Machine-learning estimates, not calculations

Task: estimate the ML-predicted r2SCAN+rVV10 result for P4/mbm Nb3B2(100) on I41/amd LuVO4(110) (remark: this method failed a lab check: work of separation).
Answer: separation work 2.11 J m-2

Q: What does ML-predicted r2SCAN+rVV10 give for Pm-3m TiRe(111) on R-3m Bi2Te2S(0001) (remark: this method failed a lab check: work of separation)?
A: The separation work is 2.33 J m-2.

Task: estimate the ML-predicted r2SCAN+rVV10 result for cubic LaSe(100)/cubic Tl₂PtCl₆(100) (remark: this method failed a lab check: work of separation).
Answer: separation work 0.74 J m-2

Task: estimate the ML-predicted r2SCAN+rVV10 result for tetragonal Fe₂B(001)/FeSi-type PdGa(100).
Answer: separation work 3.22 J m-2